Surrogate-model predictions

When β-YSF(10-10)/tetragonal ThOTe(001) is calculated with estimated r2SCAN+rVV10, the ideal work of separation (W_sep) is 0.31 J/m^2.